Surrogate-model predictions

With surrogate HSE06, we obtain for In on Zr's site next to Te on O's site in monoclinic ZrO2 [P21/c] (remark: shallow levels aren't counted) a charge-state transition level (+/-) referenced to the VBM of 2.13 eV. With ML-HSE06, we obtain for Li on In's site next to W on In's site in bixbyite In2O3 [Ia-3] an association energy (Fermi level at the host's own trapped hole's level, energy released on pairing) of 0.28 eV. Calculations on the iron–niobium complex (Fe_Hf–Nb_Hf) in m-hafnium oxide with ML-estimated HSE06 yield an association energy (Fe_Hf^{0} + Nb_Hf^{+} ⇌ (Fe_Hf–Nb_Hf)^{+}, energy released on pairing) of 0.09 eV. With ML-predicted HSE06, we obtain for the phosphorus–sulfur complex (P_Si–S_O) in quartz (silica) [P3221] (remark: shallow levels aren't counted) a charge-state transition level (2+/+) under the CBM of 7.76 eV. Calculations on the zirconium–beryllium complex (Zr_Ga–Be_i) in wurtzite gallium nitride with estimated HSE06 yield an association energy (EF at the VBM, energy released on pairing) of -0.85 eV. Calculations on the iron–vacancy complex (Fe_Al–Va_Al) in wurtzite aluminum nitride with ML-HSE06 (remark: shallow levels aren't counted) yield a charge-state transition level (2-/3-) referenced to the VBM of 2.89 eV. Calculations on the chlorine–antimony complex (Cl_C–Sb_C) in 4H-silicon carbide with surrogate HSE06 (remark: shallow levels aren't counted) yield a charge-state transition level (+/0) referenced to the VBM of 2.49 eV. With ML-HSE06, we obtain for the hafnium–potassium complex (Hf_Zn–K_i) in wurtzite zinc oxide (remark: shallow levels aren't counted) a charge-state transition level (3+/2+) under the CBM of 0.03 eV.